{"formula": "Sc5GaAl2", "sg": "I4/mcm", "xc": "ML-r2SCAN", "permittivity at 633 nm (ε2)": 12.7}
{"formula": "triclinic bismuth tin oxide", "sg": "P-1", "xc": "ML-HSE06", "predicted least direct gap [eV]": 3.62}
{"formula": "β-SiB3(110)/P-AuBr(001)", "xc": "ML-r²SCAN+rVV10 with HSE06 band edges", "conduction offset (film less substrate) [eV]": -0.27}
{"formula": "LaAg8In3", "sg": "R3m", "xc": "ML-r2SCAN", "colour CIELAB (L*)": 87.9}
{"formula": "orthorhombic Cs2F5Li3", "sg": "Ibam", "xc": "ML-r2SCAN", "hole mass (along c) [m_e]": 7.2}
{"formula": "rhombohedral Au4InLaSn2", "sg": "R-3m", "xc": "ML-r2SCAN", "unscreened plasma energy of free electrons [eV]": 5.07}
{"formula": "K5HF4", "sg": "I4/mmm", "xc": "ML-r²SCAN + spin-orbit coupling", "r2SCAN gap with the coupling [eV]": 4.52}
{"formula": "triclinic F17La5Sr", "sg": "P1", "xc": "ML-r2SCAN", "total infrared intensity [km/mol]": 6736}
{"formula": "rhombohedral Al4CrPt2", "sg": "R-3m", "xc": "ML-r2SCAN", "mean field temperature [K]": 499}
{"formula": "monoclinic B2FGdO4", "sg": "P21/c", "xc": "ML-r2SCAN", "total infrared intensity [km/mol]": 7075}
{"formula": "tetragonal OScV", "sg": "P4/nmm", "xc": "ML-r²SCAN+rVV10", "size of the spin polarisation at Fermi level [%]": 0.1}
{"formula": "hexagonal B8HfY2Zr", "sg": "P6/mmm", "xc": "ML-r2SCAN", "colour CIELAB (L*)": 70.5}
{"formula": "orthorhombic B4Mo2NbTa", "sg": "Amm2", "xc": "ML-r2SCAN", "interband ε2 (1.5 eV)": 24.1}
{"formula": "tetragonal SSe4Sn5", "sg": "I4/mmm", "xc": "ML-r²SCAN+rVV10", "elastic constant (C33) [GPa]": 121}
{"formula": "orthorhombic La4Pd", "sg": "Cmce", "xc": "ML-r²SCAN+rVV10", "interband ε2 (3 eV)": 8.4}
{"formula": "orthorhombic Ni8Pd3Sr3", "sg": "Immm", "xc": "ML-r2SCAN", "states at the Fermi level [per eV per atom]": 0.676}
{"formula": "orthorhombic GeMgNa2S4(010) slab", "sg": "Pmn21", "xc": "ML-r2SCAN", "predicted gap at face [eV]": 3.00}
{"formula": "Ba22Ca2P7N9", "sg": "Cc", "case": "at 300 K", "xc": "ML-r²SCAN+rVV10", "isochoric heat capacity [MJ/(m³ K)]": 1.35}
{"formula": "tetragonal CoGa2Se4", "sg": "I-4", "xc": "ML-r2SCAN", "gap slope with pressure [meV/GPa]": -33}
{"formula": "Hf2TiTe4", "sg": "C2/m", "xc": "ML-r2SCAN", "predicted band gap with spin-orbit coupling [eV]": 0.00}
{"formula": "monoclinic Cs2Cu2I8Rb5", "sg": "C2", "xc": "ML-r²SCAN+rVV10", "magnetisation [T]": 0.011}
{"formula": "orthorhombic CuFeO4Sc", "sg": "C2221", "xc": "ML-r²SCAN+U", "predicted least direct gap [eV]": 1.45}
{"formula": "CaAu4Sn6", "sg": "I-42m", "xc": "ML-r2SCAN", "Poisson ratio": 0.398}
{"formula": "orthorhombic MoTeZnZr", "sg": "Cmcm", "xc": "ML-r2SCAN", "longitudinal sound speed [km/s]": 4.60}